# A fitted model's guesses

Compound  Symmetry  Method  rms Fermi velocity ⟨v_F²⟩^(1/2) [×10⁵ m/s]
Ta3Co4Al2  No. 164  ML-DFT (r2SCAN)  2.52
In2Ir3Ge  R-3m  ML-DFT (r2SCAN)  5.33
Ag2Au4Ga  C2/m  ML-DFT (r2SCAN)  10.5
La20Ga2Sb3Se15  No. 139  ML-r2SCAN+rVV10  4.78
OsPt2  No. 164  ML-DFT (r2SCAN)  5.06
SbPd2In5  No. 71  ML-DFT (r2SCAN)  8.5
Sc3NiPt  No. 69  ML-DFT (r2SCAN)  2.52
La9Ga12Ag8Hg4  No. 65  ML-DFT (r2SCAN)  3.56
In2AsBa  No. 194  ML-DFT (r2SCAN)  5.88
Pd6Ag2Au  Fmmm  ML-DFT (r2SCAN)  4.54
BaSr2Pt6  No. 191  ML-DFT (r2SCAN)  4.58
MgCoIrGe  No. 216  ML-DFT (r2SCAN)  5.89
YbGa2H2  No. 164  ML-DFT (r2SCAN)  2.98
La2YZnS5  Immm  ML-DFT (r2SCAN)  5.09
Ca3B3TaAs8  No. 166  ML-DFT (r2SCAN)  5.37
Ca2MgRuO6  No. 12  ML-DFT (r2SCAN)  1.40
CaLaCo  No. 164  ML-DFT (r2SCAN)  3.11
Nb6CuAl5  Cmmm  ML-DFT (r2SCAN)  4.90
Mg4Rh3Pt  I4/mmm  ML-DFT (r2SCAN)  7.69
Ti3CuZn3  No. 44  ML-DFT (r2SCAN)  3.02
Ag2PdSiSe4  No. 121  ML-DFT (r2SCAN)  2.65
SrZn2Sn  No. 63  ML-DFT (r2SCAN)  6.30
Ac3Cu3Si4Rh  C2/m  ML-DFT (r2SCAN)  3.85
Ti33Ga3Ni7GeC7  No. 63  ML-DFT (r2SCAN)  1.66